A fitted model's guesses for materials that may not exist (not calculations):

Calculations on Ba₃Mo deposited on a-HfSiO₄ with ML-DFT-r2SCAN (remark: a learned potential made the glass; this method failed a lab check) yield an effective work function of 3.61 eV.
Calculations on trigonal TiCuAgRh (0001) (space group P3) with ML-DFT-r2SCAN yield a work function φ of 4.23 eV.
Calculations on triclinic Ba₆Ca₆Ni₉PdPt₂ (space group P1) with ML-r2SCAN+rVV10 yield a bulk modulus of 34.6 GPa.
With ML-r2SCAN+rVV10, we obtain for I4/mmm TiAl3(001) on C2/c ZnSiO3(100) (remark: this method failed a lab check) a work of separation of 1.98 J m⁻².
Calculations on triclinic LiMo₃S₄ (111) (space group P-1) with ML-DFT-r2SCAN yield a work function φ of 4.82 eV.
With ML-r2SCAN+rVV10, we obtain for amorphous Hf₀.₈₁Ag₀.₁₂Ti₀.₀₇ (remark: a learned potential made the glass) a formation energy E_f of 0.11 eV per atom.
With ML-DFT-r2SCAN, we obtain for cubic Au₁₅B₄ (111) (space group I-43d) a r²SCAN adsorption energy of NH₃ of -1.20 eV.
With ML-r2SCAN with hybrid band edges, we obtain for the 4H-SiC/a-Ga₀.₆Dy₀.₄O₁.₂₉N₀.₁₄ interface (remark: a learned potential made the glass; this method failed a lab check; 4f levels left out) a ΔEc (insulator minus the semiconductor) of -0.43 eV.
With ML-r2SCAN+rVV10, we obtain for amorphous Te₀.₅₂Al₀.₄Si₀.₀₈O₁.₈ (remark: a learned potential made the glass) a volumetric mass density of 4.47 g/cm³.
With ML-DFT-r2SCAN, we obtain for a neutral Nb vacancy in Nb6SnSe (space group Pmma) (Nb-rich) a defect formation energy of 1.41 eV.
With ML-DFT-HSE06, we obtain for amorphous Mg₀.₄₆Al₀.₃₉Si₀.₁₅O₁.₃₄₅ (remark: a learned potential made the glass) a predicted bandgap with tail states of 4.95 eV.
With ML-r2SCAN with HSE06 band edges, we obtain for Ti at the Nb position (Ti_Nb) in trigonal BaNbSbO₆ (space group P-31c) (growth conditions most conducive to defect formation) (remark: further charges may be stable) a formation energy (EF = Eg/2) of 0.29 eV.